Surrogate-model predictions

At the surrogate r2SCAN+rVV10 level, Pm-3m NdB6(111) on P42/mnm TaO2(100) shows a work of separation of 1.58 J/m2.
According to surrogate r2SCAN+rVV10, P-6m2 LiPd(10-10) on I-42d CaGeN2(001) (remark: this method failed a lab check: work of separation) has a work of separation of 2.1 J/m2.
At the surrogate r2SCAN+rVV10 level, trigonal ZrS2 (0001) with a cubic YH2 (111) overlayer (remark: this method failed a lab check: work of separation) shows a work of separation of 1.79 J/m2.
At the surrogate r2SCAN+rVV10 level, cubic GaP (110) with a cubic LaCd (110) overlayer (remark: this method failed a lab check: work of separation) shows a work of separation of 2.02 J/m2.
According to surrogate r2SCAN+rVV10, R-3m Y2C(10-14) on F-43m GaP(110) (remark: this method failed a lab check: work of separation) has a work of separation of 1.67 J/m2.
According to surrogate r2SCAN+rVV10, cubic Rb2TeCl6 (111) with a trigonal La2O2S (0001) overlayer has a work of separation of 0.48 J/m2.
At the surrogate r2SCAN+rVV10 level, orthorhombic Mo2C (010) with a tetragonal Sn (100) overlayer shows a work of separation of 2.72 J/m2.
At the surrogate r2SCAN+rVV10 level, Cmcm HfGe2(010) on P-6m2 NbN(10-12) shows a work of separation of 3.58 J/m2.